Machine-learning estimates for possibly hypothetical materials (not first-principles results).

Calculations on the interface of La<sub>0.5</sub>Bi<sub>0.5</sub>Al<sub>0.75</sub>Sc<sub>0.25</sub>O<sub>3</sub> with potassium niobate, strained to Ba<sub>0.5</sub>Sr<sub>0.5</sub>Sn<sub>0.25</sub>Ge<sub>0.75</sub>O<sub>3</sub> (001) with an ML model of a dielectric-dependent hybrid + spin-orbit coupling (remark: this method failed a lab check) yield a barrier height for electrons going from La<sub>0.5</sub>Bi<sub>0.5</sub>Al<sub>0.75</sub>Sc<sub>0.25</sub>O<sub>3</sub> to KNbO<sub>3</sub> of -1.72 eV.
With an ML model of a dielectric-dependent hybrid + spin-orbit coupling, we obtain for the interface of lead metastannate with Sr<sub>0.5</sub>Pb<sub>0.5</sub>ZrO<sub>3</sub>, strained to PbHfO<sub>3</sub> (001) (remark: this method failed a lab check) a barrier height for electrons going from PbSnO<sub>3</sub> to Sr<sub>0.5</sub>Pb<sub>0.5</sub>ZrO<sub>3</sub> of 1.65 eV.
With an ML model of a dielectric-dependent hybrid + spin-orbit coupling, we obtain for the interface of silver tantalate with SrZr<sub>0.75</sub>Hf<sub>0.25</sub>O<sub>3</sub>, strained to SrTiO<sub>3</sub> (001) (remark: this method failed a lab check) a barrier height for electrons going from AgTaO<sub>3</sub> to SrZr<sub>0.75</sub>Hf<sub>0.25</sub>O<sub>3</sub> of 1.72 eV.
Calculations on the interface of Sr<sub>0.5</sub>Pb<sub>0.5</sub>Zr<sub>0.75</sub>Hf<sub>0.25</sub>O<sub>3</sub> with SrZr<sub>0.5</sub>Sn<sub>0.5</sub>O<sub>3</sub>, strained to BaTiO<sub>3</sub> (001) with an ML model of a dielectric-dependent hybrid + spin-orbit coupling (remark: this method failed a lab check) yield a barrier height for electrons going from Sr<sub>0.5</sub>Pb<sub>0.5</sub>Zr<sub>0.75</sub>Hf<sub>0.25</sub>O<sub>3</sub> to SrZr<sub>0.5</sub>Sn<sub>0.5</sub>O<sub>3</sub> of 1.35 eV.